Formula; Space group; Case; Method; Remark; (+/0) thermodynamic transition level above the valence band edge [eV]
tetragonal Ag3PSe4; I-42m, tetragonal; point defect Cr_{Ag}; ML-hybrid DFT (HSE06); further charges may be stable; 0.71